ML-r²SCAN predicts that Sc8NiAu2 in Cm has a DOS at the Fermi level of 0.458 per eV per atom.
ML-r²SCAN+rVV10 gives La3LiBi5 in I4mm a DOS at the Fermi level of 0.367 per eV per atom.
ML-r²SCAN gives La3Si2Tc9Ru4 in Fmm2 a DOS at the Fermi level of 0.88 per eV per atom.
ML-r²SCAN predicts that La1 S4 Sc2 Y1 in P2/m has a DOS at the Fermi level of 0.520 per eV per atom.
ML-r²SCAN gives ScZr3Si2As2 in P3m1 a DOS at the Fermi level of 0.384 per eV per atom.
ML-r²SCAN predicts that Al4 Pd1 Pt3 Sr2 in P4̄m2 has a DOS at the Fermi level of 0.489 per eV per atom.
ML-r²SCAN gives In1 Mn3 Zr2 in P6₃/mmc a DOS at the Fermi level of 0.708 per eV per atom.
ML-r²SCAN gives Ca4 Ga2 In1 Pt1 Ti1 in P3̄m1 a DOS at the Fermi level of 0.475 per eV per atom.
ML-r²SCAN gives Y2MgIn3 in Fmmm a DOS at the Fermi level of 0.474 per eV per atom.
ML-r²SCAN gives Mn2Co4Al2S in I4/mmm a DOS at the Fermi level of 0.268 per eV per atom.
ML-r²SCAN gives Ba1 Hf1 Ni7 Zn39 in Amm2 a DOS at the Fermi level of 0.311 per eV per atom.
ML-r²SCAN predicts that CaIrAl4 in Cmcm has a DOS at the Fermi level of 0.370 per eV per atom.